Surrogate-model predictions

crystal, functional, W_sep [J/m^2]
ZrTe5(010) on NiGe(101), estimated r²SCAN+rVV10, 1.02